1. bilayer of NbIrS4: ML-r²SCAN+rVV10 (remark: this method failed a lab check) work of separation 0.346 J/m²
2. bilayer of SnF4: ML-r²SCAN+rVV10 (remark: this method failed a lab check) work of separation 0.472 J/m²
3. bilayer of FeCl2: ML-r²SCAN+rVV10 (remark: this method failed a lab check) work of separation 0.207 J/m²
4. bilayer Nb3SiTe6: ML-r²SCAN+rVV10 (remark: this method failed a lab check) work of separation 0.360 J/m²
5. bilayer CuTlP2Se6: ML-r²SCAN+rVV10 (remark: this method failed a lab check) work of separation 0.276 J/m²
6. bilayer of ZrS2Cl2: ML-r²SCAN+rVV10 (remark: this method failed a lab check) work of separation 0.221 J/m²
7. bilayer ZnSeO3(H2O): ML-r²SCAN+rVV10 (remark: this method failed a lab check) work of separation 0.267 J/m²
8. bilayer Al2Se5: ML-r²SCAN+rVV10 (remark: this method failed a lab check) work of separation 0.269 J/m²